Estimates for ideal, clean interfaces

According to ML-estimated r2SCAN+rVV10, C2/m Zn2V2O7(021) on F-43m CuCl(110) has a work of separation of 0.5 J m⁻².

According to ML-estimated r2SCAN+rVV10, the ZrC (001)–Pt₃Sn (111) interface (remark: this method has passed no lab check, and failed one on pairs that react) has a work of separation of 2.59 J m⁻².

At the ML-estimated r2SCAN+rVV10 level, Cmcm ScGe (111) grown on Cc Cu₂SiSe₃ (010) (remark: this method failed a lab check: work of separation) shows a work of separation of 1.37 J m⁻².

According to ML-estimated r2SCAN+rVV10, Pm-3m LuPd(111) on P-3m1 PtTe2(0001) has a work of separation of 1.8 J m⁻².

According to ML-estimated r2SCAN+rVV10, I4/mcm Fe₂B (101) grown on I4/mmm Sr₄P₂O (110) (remark: this method failed a lab check: work of separation) has a work of separation of 1.08 J m⁻².

According to ML-estimated r2SCAN+rVV10, Pnma Ca₂Si (100) grown on Pnma Rb₂ZnCl₄ (011) has a work of separation of 0.52 J m⁻².

According to ML-estimated r2SCAN+rVV10, P-31m Ta₂N (0001) grown on Pm-3m YZn (110) has a work of separation of 3.59 J m⁻².

According to ML-estimated r2SCAN+rVV10, Cmcm TiSi₂ (010) grown on Fm-3m Cs₂ZrCl₆ (110) (remark: this method failed a lab check: work of separation) has a work of separation of 0.48 J m⁻².

At the ML-estimated r2SCAN+rVV10 level, I4/mmm BaO₂ (001) grown on Pm-3m SrZrO₃ (100) shows a work of separation of 0.76 J m⁻².

According to ML-estimated r2SCAN+rVV10, C2/m NbSb₂ (20-1) grown on I222 Ag₂BaSnSe₄ (001) (remark: this method failed a lab check: work of separation) has a work of separation of 0.51 J m⁻².

At the ML-estimated r2SCAN+rVV10 level, P21/c TaON(100) on Cmcm InPO4(011) shows a work of separation of 1.66 J m⁻².

According to ML-estimated r2SCAN+rVV10, Fm-3m Ag (111) grown on Fm-3m PbS (111) (remark: this method failed a lab check: work of separation) has a work of separation of 0.58 J m⁻².

At the ML-estimated r2SCAN+rVV10 level, I4/m Ti5Se4(110) on Cmcm Pd3S(001) shows a work of separation of 1.66 J m⁻².

According to ML-estimated r2SCAN+rVV10, Pm-3m SmRh(111) on P4/nmm PrOI(001) (remark: this method failed a lab check: work of separation) has a work of separation of 0.52 J m⁻².

According to ML-estimated r2SCAN+rVV10, R-3m NaYS2(0001) on Fm-3m TbN(100) has a work of separation of 0.51 J m⁻².

At the ML-estimated r2SCAN+rVV10 level, P-3m1 HfSe₂ (0001) grown on R-3m RbTbS₂ (10-14) shows a work of separation of 0.25 J m⁻².

At the ML-estimated r2SCAN+rVV10 level, Pm-3m NdZn(111) on Pmmn Cu3Al(100) shows a work of separation of 2.5 J m⁻².

At the ML-estimated r2SCAN+rVV10 level, Fm-3m HgF₂ (110) grown on Pn-3m SiC₂N₄ (110) shows a work of separation of 0.23 J m⁻².

According to ML-estimated r2SCAN+rVV10, Fddd Ag₂SO₄ (001) grown on P-3m1 MgBr₂ (0001) has a work of separation of 0.27 J m⁻².

At the ML-estimated r2SCAN+rVV10 level, P-3m1 Ce₂N₂Se (01-11) grown on P-3m1 BaMg₂Sb₂ (10-11) shows a work of separation of 0.8 J m⁻².

At the ML-estimated r2SCAN+rVV10 level, Fm-3m Mg2Sn(110) on Fm-3m Rb2S(110) shows a work of separation of 0.56 J m⁻².

At the ML-estimated r2SCAN+rVV10 level, P6₃/mmc V₂AlC (0001) grown on Pbcn FeAl₃Si₂ (001) shows a work of separation of 4.16 J m⁻².

According to ML-estimated r2SCAN+rVV10, Imm2 Cu₂SnTe₃ (010) grown on F-43m GaSb (110) (remark: this method failed a lab check: work of separation) has a work of separation of 1.03 J m⁻².

At the ML-estimated r2SCAN+rVV10 level, P6₃/mmc AuSn (0001) grown on I4/mcm Ta₂Ni (211) shows a work of separation of 3.46 J m⁻².